Within ML-r2SCAN+rVV10, a-Te0.61Hf0.32Ta0.07O2.035 (remark: a learned potential made the glass) is found to have a formation energy of -2.06 eV/atom.

InPt4 (space group Imma) was studied in ML-r2SCAN, where its plasma frequency ωp equals 4.24 eV.